# Neural-network predictions for possibly hypothetical materials

crystal	space group	case	theory	remark	result
amorphous Sb63Sc37 oxynitride with 11% N	-	-	an ML model of a learned potential	-	density ρ 4.71 g/cc
(211) YBi<sub>4</sub>S<sub>7</sub> surface	Cm, No. 8	-	ML-DFT-r2SCAN	-	workfunction 4.11 eV
CdGa<sub>2</sub>SiP<sub>4</sub>	P-42m, No. 111	-	ML-DFT-HSE06	-	predicted bandgap energy 1.72 eV
AsMoO<sub>5</sub>	Pm, No. 6	-	ML-r2SCAN+U	-	formation energy from the elements -1.62 eV per atom
Ga2SbP	P-4m2	interstitial Sb	ML-DFT-HSE06	further charges may be stable	transition level ε(−/0) measured from the VBM 0.57 eV
(010) Sr<sub>2</sub>GaSbSe<sub>5</sub> surface	Cmc2<sub>1</sub>, No. 36	from the bulk band edges	ML-DFT-HSE06	-	E<sub>vac</sub> − E<sub>VBM</sub> 5.83 eV
HfNiPt<sub>5</sub>	P4/mmm, No. 123	-	ML-DFT-r2SCAN	-	resistivity ρ at 300 K 17.3 micro-ohm cm
film of monoclinic TaTe<sub>2</sub>(20-1) on trigonal CaSb<sub>2</sub>O<sub>6</sub>(10-12)	-	-	ML-r2SCAN+rVV10 with HSE06 band edges	this method failed a lab check	n-type Schottky barrier height 1.38 eV
cubic AlAs(111)B/ε-GaSe(0001) heterojunction, lattice match 2	-	-	ML-r2SCAN+rVV10 with HSE06 band edges	-	valence band discontinuity ΔE<sub>v</sub> (positive if higher in the film) 0.86 eV
La4Y5Mg5Co5	P2/m	(111) surface	ML-DFT-r2SCAN	-	DFT-r2SCAN adsorption energy of atomic fluorine -2.96 eV
(111) Hf<sub>3</sub>NbC<sub>4</sub> surface	Cm, No. 8	-	ML-DFT-PBEsol	-	workfunction 3.68 eV
BiAsS<sub>4</sub>	P2<sub>1</sub>, No. 4	-	ML-r2SCAN+rVV10	-	modulus of rigidity (G) 10.8 GPa
ZnAl4SnSb6	I-42d	(110) surface	ML-DFT-r2SCAN	-	E<sub>vac</sub> − E<sub>VBM</sub> 4.94 eV
Ba2HfSe4	Cmce	-	ML-DFT-HSE06	-	formation energy from the elements -1.98 eV per atom
BaInGe<sub>2</sub>As<sub>3</sub>	Pnma, No. 62	-	ML-r2SCAN+rVV10	-	modulus of rigidity (G) 26.3 GPa
Ag<sub>2</sub>MgGeO<sub>4</sub>	I-4, No. 82	Zn<sub>O</sub> center	ML-DD-RSH-CAM	further charges may be stable	transition level ε(0/+) measured from the VBM 2.29 eV